Approximate values: calculated results with some random noise added.

With exchange and correlation described by approximate r2SCAN (VASP, relaxed, k points: 4), the change in electron Schottky barrier height for B for Ge in plane 1 (site 3, with 1 Ti, 2 Ge and 1 Si as neighbours) at a contact of amorphous Ti0.33(Si,Ge)0.67 on Si0.5Ge0.5, sample 2 is -0.2 eV.
Approximate HSE06+SOC predicts the change in electron Schottky barrier height for C in a void of the film (site 3, with 1 Ti and 3 Si as neighbours) at a contact of amorphous Ti0.50Si0.50 on Si, sample 1 to be 0.02 eV.
The predicted change in electron Schottky barrier height for sample 1 of the junction between amorphous Co0.50Si0.50 and the underlying Si with one B atom in an interstice of the film (site 1, coordination shell of 1 Co and 3 Si), using approximate r2SCAN (Ansatz, on VASP's structure), is 0.0 eV.
According to approximate r2SCAN (VASP, relaxed, force limit: 0.01), the change in electron Schottky barrier height for S for Ge in plane 1 (site 3, with 3 Ti, 2 Ge and 1 Si as neighbours) at a contact of amorphous Ti0.50(Si,Ge)0.50 on Si0.5Ge0.5, sample 2 equals about 0.1 eV.
The short answer is that the approximate r2SCAN (VASP, relaxed) change in electron Schottky barrier height for the S-for-Ge substitution at site 4 in plane 1 of the a-Ti0.33(Si,Ge)0.67-on-Si0.5Ge0.5 contact (coordination 2 Ti + 2 Ge + 1 Si, sample 2) is -0.42 eV.
For the change in electron Schottky barrier height for B for Si in the film (site 8, with 7 Ti, 1 Ge and 1 Si as neighbours) at a contact of amorphous Ti0.50(Si,Ge)0.50 on Si0.5Ge0.5, sample 17, the approximate r2SCAN (VASP, relaxed) value is about 0.0 eV.
As for sample 7 of silicon contacted by amorphous Ti0.50Si0.50 with the Si atom at site 2 of plane 2 (adjacent to 1 Ti and 4 Si) replaced by Ga, the change in electron Schottky barrier height with approximate r2SCAN (VASP, relaxed) comes out at about -0.03 eV.
According to approximate r2SCAN (VASP, relaxed), the change in electron Schottky barrier height for P for Si in plane 2 (site 1, with 3 Ge and 1 Si as neighbours) at a contact of amorphous Ni0.50(Si,Ge)0.50 on Si0.5Ge0.5, sample 4 equals -0.1 eV.
Evaluating the change in electron Schottky barrier height for the gallium impurity occupying silicon site 2 in plane 4, surrounded by 4 Si, at an amorphous Co0.50Si0.50 contact on silicon (sample 2) with approximate HSE06+SOC gives about 0.46 eV.
What does approximate r2SCAN (VASP, relaxed) give for the change in electron Schottky barrier height of In substituting for Si in plane 1 (site 2, 1 Ti, 1 Ge and 3 Si neighbors) of the amorphous Ti0.50(Si,Ge)0.50/Si0.5Ge0.5 interface (wide sample 9)? -0.07 eV.
Method: approximate r2SCAN (Ansatz, unrelaxed, k points: 4); property: change in electron Schottky barrier height; structure: B for Si in plane 3 (site 2, with 4 Si as neighbours) at a contact of amorphous Ti0.50Si0.50 on Si, sample 10; value: 0.5 eV.
The approximate HSE06+SOC result for the change in electron Schottky barrier height of the As-doped a-Ti0.50Si0.50/Si contact (sample 8, dopant on Si site 2 in the film, coordination 2 Ti + 4 Si) is about 0.07 eV.
We report the approximate r2SCAN (VASP, relaxed, spin orbit: False) change in electron Schottky barrier height for Sb_Si in the film at the a-Ti0.50(Si,Ge)0.50/Si0.5Ge0.5 interface (sample 22, site 2, neighbors: 5 Ti, 2 Ge, 1 Si) as -0.05 eV.
The predicted change in electron Schottky barrier height for the Ga-doped a-Ti0.50(Si,Ge)0.50/Si0.5Ge0.5 contact (wide-cell sample 3, dopant on Ge site 8 in plane 5, with 1 Ge and 3 Si neighbors), using approximate HSE06+SOC, is 0.4 eV.
Note on B for Si in plane 4 (site 3, with 4 Si as neighbours) at a contact of amorphous Ti0.50Si0.50 on Si, sample 6: change in electron Schottky barrier height with approximate r2SCAN (Ansatz, on VASP's structure) is about 0.66 eV.
